Within ML-r2SCAN, a (101̄0)-oriented BaAg₂NiV₂O₈ surface in P3̄, No. 147 (from the bulk band edges) is found to have an ionization potential of 6.55 eV.
Ti on Ca's site in Ca2TiSe4 in P21 was studied in ML-HSE06 (remark: further charges may be stable), where its transition level ε(0/-1) measured from the VBM equals 2.06 eV.
Within ML-DD-r2SCANH with spin-orbit coupling, Zn₃In₁₀Si₃Ag₈Se₂₈ in I4̄, No. 82 is found to have a predicted energy gap of 1.72 eV.
Within ML-r2SCAN, V-doped Ir at 550 K is found to have a Gibbs energy of GB segregation of -0.15 eV.